These calculated values have been blurred a little, so none is exact

[approximate HSE06] bixbyite In2O3, N on the O sublattice and F substituting for O side by side: thermodynamic +1/0 level above the valence band = 1.48 eV
[approximate HSE06] α-Al2O3, nearest-neighbor pair of a missing O atom and Zn at an Al site: transition level above valence band (0/-1) = 4.47 eV
[approximate HSE06] α-quartz SiO2 (P3221), substitutional Zr on the Si site with an empty O lattice site as its nearest neighbour (remark: Zr_Si–v_O(+2) may not be converged): ε(+2/0) above the valence band maximum = 3.37 eV
[approximate HSE06] HfZrO4 (Pc), V_Hf vacancy next to an O vacancy, an ordered alloy (remark: the host may rearrange around v_Hf–v_O(+2); a lower state of v_Hf–v_O(+2) may be missing; the host may rearrange around v_Hf–v_O(+1)): energy of the +2/+1 transition above the valence band top = 1.33 eV
[approximate HSE06] 4H-SiC, interstitial C next to interstitial H: ε(+1/0) referenced to the valence band edge = 1.71 eV
[approximate HSE06] hexagonal BN, Be on the B sublattice and a vacancy left by a missing N atom side by side: ε(0/-1) − E_V = 4.14 eV
[approximate HSE06] β-Ga2O3, Be on Ga's site next to Mg on Ga's site: ε(0/-1) − E_V = 1.32 eV